Mn3VGa2W2O16 [C2/m], temperature: 300 by ML-DFT-r2SCAN → mean κ_lat at 300 K with no phonon–isotope scattering (r2SCAN phonon BTE) 4.9 W/m·K
BePd6PtO8 [P321] by ML-DFT-r2SCAN → shear modulus 48.3 GPa
ZnCdS (Zn content 62.5%)–Si0.28125Ge0.625Sn0.09375 heterointerface, pseudomorphic on AlP0.8125Sb0.1875(001) by ML-HSE06 + SOC (remark: this method failed a lab check) → conduction band offset of Si0.28125Ge0.625Sn0.09375 with respect to Zn0.625Cd0.375S 0.10 eV
P-3m1 SnS2(0001) on F-43m SiC(111)B by ML-r2SCAN+rVV10 with HSE06 band edges → valence band offset of SnS2 with respect to SiC -0.73 eV
SrF2 [P212121] by ML-DFT-r2SCAN → high-frequency dielectric constant 2.21
MnCoSi deposited on ZnS(001) by ML-r2SCAN with HSE06 band edges (remark: this method failed a lab check) → Schottky barrier Φ_n 1.41 eV
Al [Fm-3m], dilute O solute by ML-DFT-r2SCAN → E_sol relative to the pure solute element -2.05 eV
RbBiO3 [C2/m] by ML-DFT-r2SCAN → total (electronic + ionic) dielectric constant 10.0
GaSeBr [Pmn21] by ML-r2SCAN+rVV10 → m_h* 1.23 mₑ
β-AlGaO3–β-(Al0.75Ga0.25)2O3 heterointerface, pseudomorphic on β-AlScO3(−201) by an ML model of a dielectric-dependent hybrid + SOC (remark: this method failed a lab check) → valence band offset of β-AlGaO3 with respect to β-Al1.5Ga0.5O3 0.19 eV
LiNb2O5 [P21/c], Nb and Li on each other's sites, charge: 0 by ML-DFT-r2SCAN → antisite pair formation energy (nearby sites) 2.08 eV
Sc2Al4Se9 [P63/mcm] by ML-HSE06 with spin-orbit coupling where it matters → m_e* 0.98 mₑ
Mg5Zn4In [P4/mmm] by ML-DFT-r2SCAN → shear modulus 20.2 GPa
Y19.6B10.7Hf8.1O61.6 glass by ML-r2SCAN+rVV10 (remark: a learned potential made the glass) → modulus of elasticity in tension 110 GPa
VRh3(111) [Pm-3m] contact to SrS(100) [Fm-3m] by ML-r2SCAN+rVV10 with HSE06 band edges (remark: this method failed a lab check) → Schottky barrier Φ_n 0.61 eV
Ba4PtTi2O10 [Cmce], Tm on Pt's site, in the growth that favours it most by ML-r2SCAN with HSE06 band edges (remark: further charges may be stable) → defect formation enthalpy with the Fermi energy at midgap 0.90 eV